Surrogate-model predictions

surrogate DFT-HSE06 gives the Sc_Si-Br_C complex in 4H-silicon carbide a binding energy Eb for neutral defects (isolated defects minus complex) of 3.41 eV. ML-estimated DFT-HSE06 gives interstitial N diffusion in polar orthorhombic hafnia (q = -3) a migration barrier of 1.28 eV. ML-predicted DFT-HSE06 gives the P_O-Lu_Zr complex in m-zirconium dioxide (remark: shallow levels aren't counted) a (2+/4+) thermodynamic transition level above the valence band edge of 2.4 eV. ML-predicted DFT-HSE06 predicts that the Li_i-O_N complex in cubic boron nitride (remark: shallow levels aren't counted) has a (0/+) thermodynamic transition level above the valence band edge of 3.64 eV. surrogate DFT-HSE06 predicts that the V_O-As_Al complex in corundum (aluminum oxide) has a binding energy Eb for As_Al^{0} + V_O^{+} -> (As_Al-V_O)^{+} (isolated defects minus complex) of 1.97 eV. ML-predicted DFT-HSE06 predicts that the C_i-S_O complex in rutile titanium dioxide (P4_2/mnm) (remark: shallow levels aren't counted) has a (2+/4+) thermodynamic transition level above the valence band edge of 2.26 eV. ML-predicted DFT-HSE06 predicts that the Cr_i-B_Be complex in wurtzite beryllium oxide has a binding energy Eb for B_Be^{+} + Cr_i^{0} -> (B_Be-Cr_i)^{+} (isolated defects minus complex) of 1.32 eV. surrogate DFT-HSE06 gives the O_i-Fe_i complex in gallium nitride (remark: shallow levels aren't counted) a (0/+) thermodynamic transition level above the valence band edge of 2.2 eV. surrogate DFT-HSE06 predicts that the Si_Sn-Mg_Sn complex in rutile tin dioxide has a binding energy Eb for Mg_Sn^{-} + Si_Sn^{0} -> (Mg_Sn-Si_Sn)^{-} (isolated defects minus complex) of 0.71 eV. estimated DFT-HSE06 gives C on Ga's site next to In on Ga's site in zinc-blende GaAs (F-43m) a binding energy Eb for EF at the VBM (isolated defects minus complex) of 0.15 eV. ML-estimated DFT-r2SCAN predicts that interstitial Zr diffusion in silicon (q = +1) has a migration barrier of 2.36 eV. ML-predicted DFT-r2SCAN gives P migration by the vacancy mechanism in Ga2O3 (C2/m) (β-phase, on O's site, paired with a vacancy of O, charge -1) a migration barrier of 3.77 eV. surrogate DFT-HSE06 gives the F_i-Be_In complex in bixbyite indium(III) oxide a binding energy Eb for Fermi level at the host's own trapped hole's level (isolated defects minus complex) of 0.09 eV. estimated DFT-HSE06 gives the Ni_i-Na_i complex in alpha-quartz germania (remark: shallow levels aren't counted) a (−/+) thermodynamic transition level above the valence band edge of 4.81 eV. estimated DFT-HSE06 gives Ca on Cd's site next to interstitial C in zinc-blende CdTe (F-43m) a binding energy Eb for EF at the CBM (isolated defects minus complex) of 0.28 eV. estimated DFT-HSE06 gives interstitial Pd diffusion in aluminum nitride (q = +1) a migration barrier of 1.01 eV. ML-predicted DFT-r2SCAN predicts that Ni migration by the interstitial mechanism in BAs (F-43m) (zinc-blende, charge +1) has a migration barrier of 1.1 eV.